Rough figures, taken from calculations and perturbed at random.

We report the approximate r2SCAN (Ansatz, on a learned potential's structure, mesh ang: 32, spin orbit: True) E_seg per defect for a Σ27(552) grain boundary in W, second form, with F for its roomy atom and H for its tight atom as -0.35 eV.
For the Rh Σ3(111) GB with interstitial S at site 1, the E_seg per defect expected from approximate LDA (VASP, on a learned potential's structure, mesh ang: 32) is about -0.78 eV.
Our approximate LDA (Quantum ESPRESSO, on a learned potential's structure) estimate of the E_seg per defect for the Ir Σ11(113) grain boundary with S substituted at the tight site in a 3-fold supercell is about -0.27 eV.
The entry for the Mo Σ13(510) GB (2× supercell) with co-segregated interstitial S (site 1) and interstitial O (site 2) records the approximate r2SCAN E_seg per defect as about -3.3 eV.
Approximate r2SCAN (VASP, on a learned potential's structure, cutoff ev: 450, mesh ang: 32, semicore: True) E_seg per defect for the Ru (10-12) grain boundary with O at interstitial site 1: about -2.1 eV.
Q: What is the approximate r2SCAN E_seg per defect for a Σ19(116) CSL boundary in Mo with C solute in interstitial void 1? A: -2.89 eV.
Next is Ir Σ27(115) GB (form 2) + H_Ir (tight site), where approximate HSE06 (Ansatz, on a learned potential's structure, mesh ang: 24) puts the E_seg per defect at about -0.75 eV.
Note that the approximate r2SCAN (Ansatz, relaxing) E_seg per defect for the Mo Σ13(510) GB (2× supercell) with co-segregated interstitial S (site 1) and interstitial O (site 2) is about -2.80 eV.
We consider the Ru (11-24) grain boundary with S at interstitial site 2, for which the approximate r2SCAN (VASP, on a learned potential's structure, coarse mesh, grain ang: 14, relaxed ang: 9) E_seg per defect is about -1.96 eV.
Estimated E_seg per defect for a Σ3(111) grain boundary in Cu with C in hole 2 and C in hole 3 and its roomy atom taken out and its tight atom taken out, in a 3-fold cell (approximate r2SCAN (Ansatz, relaxing)): about -1.17 eV.
With approximate r2SCAN, the E_seg per defect for a Σ3(111) GB in Ir with P segregated to the large-volume substitutional site in a 3-fold supercell is -0.67 eV.
